Formula, Symmetry, Functional, Predicted band gap [eV]
TlSc₃O₅, Cmcm, ML-DD-r2SCANH with spin-orbit coupling, 4.07